Rb2Zn3(SeO3)4 (C2/c); ML-r2SCAN+SOC; valence spin splitting: 0.00 meV
La2ScNi2 (P4/mbm, no. 127); ML-r²SCAN; hydrostatic bulk modulus: 61 GPa
cubic C(111)/orthorhombic SrZrO3(101) interface; ML-r2SCAN+rVV10; shortest distance across: 1.42 Å
GeAsIr (P21); ML-r2SCAN+rVV10 and r2SCAN; largest thickness coupling k2: 0.16 %
Sr3La3Pt14Au4 (P1); ML-r²SCAN; lowest plasma frequency: 2.25 eV
Ba2Sn4Bi5 (C2/m, no. 12); ML-r2SCAN+rVV10; elastic constant (C11): 52 GPa
Rb4CdSi4HgSe12 (P-1); ML-r2SCAN+rVV10; density: 4.31 g/cm³
Ba4SrMg3ZnHg3Sb8 (P-1, no. 2); ML-r2SCAN+rVV10; highest longitudinal phonon frequency at gamma: 263 cm-1
K3Mn2I8 (R-3m); ML-r2SCAN+U+rVV10; lowest plasma frequency: 0.50 eV
Y2Cu2In (Cmmm, no. 65); ML-r²SCAN; elastic constant (C66): 42.9 GPa
Al2CoS4 (I4/m, no. 87), at 300 K; ML-r²SCAN; heat capacity weighted anharmonic linewidth percent of frequency: 1.04
Sc2CuIrGa4 (Amm2, no. 38); ML-r²SCAN; states at Fermi level with spin-orbit coupling: 0.369 per eV per atom